Estimates, from a fitted model

Columns: ML-estimated atomic volume [Å³/atom]; ML-estimated Debye temperature θ_D [kelvin]; ML-estimated formation enthalpy [eV/atom]; ML-estimated bulk modulus [GPa]
rhombohedral Al4As4CdS [R3m, No. 160]: 23 330 -0.66 72
CsMo4NaO16Pr2: 15.2 302 -2.5 65
BaFe2O4Sr: 14.6 380 -2.3 97
intermetallic CoPd2: 13.7 333 -0.04 182
intermetallic Li3Mg: 21 309 -0.03 15.9
H6Na3O7P: 9.9 436 -1.7 33.0
Sr8P4H2O: 25 286 -1.3 45.8
Sr5Sm8Mn4O21 (strontium samarium manganese oxide): 14.3 379 -3.2 123
tetragonal CsEuNaNbO5 [P4/nmm, No. 129]: 16.2 310 -2.9 70
Cu3P6Si5: 17.2 467 -0.25 95
intermetallic ScCr: 17.7 356 -0.01 85
Rb3ScSe3 (rubidium scandium selenide): 35 153 -1.6 19.7
Nb3Si4Sr2: 20 384 -0.58 101
Be0.29Ni0.71O (beryllium nickel oxide): 8.6 661 -1.7 196
Cd2H3O9P3Pb: 12.9 297 -1.7 48.2
B2BeBr8: 29 130 -0.79 9.1
K3Y7O12 (potassium yttrium oxide): 15.6 444 -3.5 102
H8InN4Rb: 11.2 319 -0.27 24.7
BaSr4Co2N4 (barium strontium cobalt nitride): 22 267 -0.69 58
Gd2.9Fe5Pb0.1O12 (gadolinium iron lead oxide): 12.1 487 -2.5 156
cubic Ba2TbTe0.99S0.01O6 [Fm-3m, No. 225]: 15.0 436 -2.9 143
Ag2HgGeS4: 23 204 -0.30 55
Hf4O14STm2: 12.1 420 -3.5 174
FeHMoO7S: 12.4 344 -1.6 38.9